Estimates, from a fitted model

For each compound: ML-estimated Debye temperature Θ_D [K]; ML-estimated bulk modulus [GPa]
TlCu4Se: 200, 70
GeLi₂Rh₃: 360, 151
CoWVGe: 400, 230
BiRhHo: 200, 107
NiMnNd₂O₆: 430, 170
ZnCu₃: 320, 129
AsTaAlVHf (Im-3m): 300, 150
Hf₂La₂Te₇: 180, 43.7
Re₂Y: 260, 209
ordered Ba₀.₅Sr₀.₅S: 270, 49.3
Nd2Si2S7: 290, 49.3
BiHg₂TmSe₅: 160, 44.2
LiFeS2: 290, 45.2
InGa₂Mo₂Y: 330, 123
CdAg2I4: 91, 12.9
TiPRu₂: 440, 249
LaAl0.61Ni4.39: 360, 127
YbAgAs: 220, 74
Ti₁.₉Mo₂In₁.₁: 360, 152
MoNi: 460, 243
LaSnSiRu₂: 290, 112
ZrPPt: 310, 189
Rh₃ErSi₂: 430, 191
ZrVMg: 320, 83
Cu₂P: 330, 118
Sn₉Co₂Ba: 220, 62
FeCrSrAs₂ (I4/mmm): 250, 60
PdZn₂: 290, 119
BiLaBa₂O₆: 320, 111
AgSrAsO: 250, 68
Fe₂Ga₂Eu₇As₂P₆: 260, 53
Zr₂Ni₀.₁₁Fe₀.₈₉: 260, 107